* monoclinic TlIn₅S₆ (P2₁/m, #11): ML-r2SCAN + SOC conduction band spin splitting parameter α_c 0.000 eV Å
* monoclinic Nd₃TaO₄Cl₆ (P2₁, #4): ML-r2SCAN + SOC conduction band spin splitting parameter α_c 0.121 eV Å
* rhombohedral ScRhF₆ (R-3, #148): ML-r2SCAN + SOC conduction band spin splitting parameter α_c 0.000 eV Å
* Na3Zn2NbO6 (Fddd): ML-r2SCAN + SOC conduction band spin splitting parameter α_c 0.000 eV Å
* tetragonal K₂BaTa₂O₇ (I4/mmm, #139): ML-r2SCAN + SOC conduction band spin splitting parameter α_c 0.000 eV Å
* trigonal Ca₂GeSe₃ (P-3m1, #164): ML-r2SCAN + SOC conduction band spin splitting parameter α_c 0.000 eV Å
* orthorhombic BaTiO₂Cl (Cmcm, #63): ML-r2SCAN + SOC conduction band spin splitting parameter α_c 0.000 eV Å
* monoclinic SrAgTaS₄ (P2₁/m, #11): ML-r2SCAN + SOC conduction band spin splitting parameter α_c 0.000 eV Å
* monoclinic Ra₂Cu₂HfTe₅ (P2₁, #4): ML-r2SCAN + SOC conduction band spin splitting parameter α_c 0.254 eV Å
* tetragonal ordered Hg₀.₅Cd₀.₅S (P-4m2, #115): ML-r2SCAN + SOC conduction band spin splitting parameter α_c 0.144 eV Å
* monoclinic Ag₂HgSnTe₂S₂ (C2, #5): ML-r2SCAN + SOC conduction band spin splitting parameter α_c 1.053 eV Å
* rhombohedral BiSb₃S₆ (R3m, #160): ML-r2SCAN + SOC conduction band spin splitting parameter α_c 0.904 eV Å